Surrogate-model predictions

## In(110)/PdSb2(100) junction
ML-predicted r²SCAN+rVV10 results
work of separation: 1.17 J/m²

## YTaO4(001)/Cr2O3(01-12) junction
ML-predicted r²SCAN+rVV10 results
work of separation: 2.38 J/m²